Predictions of a model fitted to DFT for known or invented materials (not simulated directly)

Pnnm CrB4(100) on Fm-3m GeTe(110), fit 2 by ML-r²SCAN+rVV10 -> shortest distance across 2.18 Å
Sb(01-15) on hexagonal NbN(10-10) by ML-r²SCAN+rVV10 -> shortest distance across 2.55 Å
Fd-3m SrPd2(110) on Pnma SrCaSi(100) by ML-r²SCAN+rVV10 -> shortest distance across 2.46 Å
PbCl2(001) on Sr3V2O8(0001) by ML-r²SCAN+rVV10 -> shortest distance across 2.36 Å
PdSe2(001) on TaN(10-10) [P-6m2], lattice match 3 by ML-r²SCAN+rVV10 -> shortest distance across 2.93 Å
cubic ZrO2(110) on LiRhO2(0001) by ML-r²SCAN+rVV10 -> shortest distance across 1.83 Å
Nd2O2Te(103) on PbS(100) by ML-r²SCAN+rVV10 -> shortest distance across 2.52 Å
As2Te3(201) on Bi2Te3(0001) by ML-r²SCAN+rVV10 -> shortest distance across 3.57 Å
Fm-3m SrF2(110) on P-3m1 SnS2(0001) by ML-r²SCAN+rVV10 -> shortest distance across 3.19 Å
Al(110) on tetragonal GeO2(100), lattice match 3 by ML-r²SCAN+rVV10 -> shortest distance across 1.71 Å
IrP3(100) on CuGaSe2(110) by ML-r²SCAN+rVV10 -> shortest distance across 2.23 Å
F-43m ZnTe(100) on P63mc PbI2(0001) [4H polytype] by ML-r²SCAN+rVV10 -> shortest distance across 3.17 Å